# Neural-network predictions for known or invented materials (not calculations)

Calculations on KVF6 in I-4 with ML-r2SCAN+rVV10 yield a ΔE_f of -3.07 eV atom⁻¹.